Rough figures, taken from calculations and perturbed at random

With approximate r2SCAN, we obtain for diffusion of the Ge<sub>Ga</sub>-Vac<sub>Ga</sub> complex in GaAs (gallium(III) arsenide) (q = -2) a migration energy (E<sub>m</sub>) for three-dimensional transport of 2.33 eV.
With approximate HSE06, we obtain for the Y-F pair (Y<sub>Zr</sub>–F<sub>i</sub>) in monoclinic zirconium oxide [#14] (remark: Y_Zr–F_i(0) can rearrange into a lower defect; the host may rearrange around Y_Zr–F_i(0); Y_Zr–F_i can rearrange into a lower defect) an ε(2−/0) − E<sub>v</sub> of 1.79 eV.